# Neural-network predictions for real and hypothetical materials (not calculations)

crystal & space group & system & method & remark & result \\
\hline
glassy Ga$_{41}$Sb$_{17}$Se$_{42}$ & - & - & ML-r²SCAN & a learned potential made the glass & static dielectric constant 17 \\
glassy Zr$_{0.48}$Y$_{0.44}$Sn$_{0.08}$O$_{1.78}$ & - & - & ML-r2SCAN+rVV10 & a learned potential made the glass & formation energy -3.6 eV/atom \\
SnMg$_{2}$GeN$_{4}$ & I4mm, No. 107 & - & ML-r²SCAN & without LO-TO splitting & highest zone-center phonon 738 cm-1 \\
Fe(110) on LiTaO3(11−20) (lithium niobate structure) & - & - & ML-r2SCAN+rVV10 & this method failed a lab check & work of separation 1.9 J/m² \\
Sn in Ag at 700 K & - & - & ML-r²SCAN & - & free energy of segregation to grain boundaries -0.1 eV \\
LiSbO$_{2}$ & P2$_{1}$/c, No. 14 & - & ML-r2SCAN, quasi-harmonic to first order & - & mean linear thermal expansion at 300 K by r2SCAN 16 10⁻⁶/K \\
NaF(110) (rock salt structure)/Pb(111) interface & - & - & ML-r2SCAN+rVV10 with HSE06 band edges & - & electron barrier 3.5 eV \\
Ti4CP3 & P63/mmc & (0001) surface & ML-r²SCAN & - & surface energy 2.0 J/m2 \\
(10$\bar{1}$)-oriented Ca$_{2}$AsN$_{3}$ surface & C2/m, No. 12 & - & ML-r2SCAN+rVV10 & - & ionization potential 3.9 eV \\
Mg4SnSb & P4/mmm & - & ML-r²SCAN & - & bulk modulus 45 GPa \\
glassy Ti$_{0.64}$Zr$_{0.22}$Sr$_{0.14}$O$_{1.86}$ & - & - & ML-r2SCAN+rVV10 & a learned potential made the glass & formation energy -3.4 eV/atom \\
orthorhombic ZnSiN$_{2}$(100)/tetragonal Ba$_{2}$ZnN$_{2}$(001) & - & - & ML-r2SCAN+rVV10 & this method failed a lab check & work of separation 1.9 J/m² \\